Estimates, from a fitted model

# ML-estimated melting point [kelvin]; ML-estimated Hill shear modulus [GPa]
F₂ 78 3.52
Sb₂S₅ 680 13.3
Sc₂Be 1500 39.5
NbP2 1900 118
Ca₇Ho₃Mn 960 12.1
AlCu₂ 1200 51
ZnGa2GeSe6 1200 22.5
BaMg₃Cl₈ 930 12.9
Rb₀.₆₇₅K₀.₀₇₅CoO₂ 1300 22.8
NbPdGa₄ 1200 59